Surrogate-model predictions for possibly hypothetical materials (not simulated directly):

ML-r2SCAN+rVV10 gives ZnPbO2 (zinc lead oxide) (space group Pmmn) a ΔHf of -1.35 eV atom⁻¹.